Estimates, from a fitted model

For each compound: ML-estimated volume per atom [Å³]; ML-estimated bulk modulus [GPa]; ML-estimated linear thermal expansion coefficient [10⁻⁶/K]; ML-estimated Debye temperature [kelvin]
K2CoH4SeC6F3 | 13.73 18 28.8 254
PbSc2Sn2 (space group P4/mbm) | 23.6 65 16.1 223
AlBaK2LiO4 | 15.62 60 18.8 364
ZnP2H10C2I2 | 15.12 11 25.9 195
K2ZnGe0.85Si0.15Se4 | 27.0 23 28.4 195
V2H9C3P3O7 | 10.60 27 19.3 349
BiCd4Ni2O10Sb | 12.42 140 11.5 351
Ba4.7Sr0.3V3ClO12 | 17.64 60 14.8 315
CaMn1.98Fe0.02Ge2 | 18.74 69 17.1 343
BaO4Tm2 (space group Pnma) | 15.22 120 10.8 377
Tb0.94Dy0.06Co10Mo2 | 12.73 190 9.6 415
BiFeTeO6 | 12.81 140 6.0 393
La6Pb23 | 30.1 47 18.2 131
FeHfO6Ta | 11.56 190 5.0 469
Ba6Ir2Na2O17V2 (space group P6_3/mmc) | 14.94 75 14.9 306
YB2Rh3 | 12.99 230 8.4 524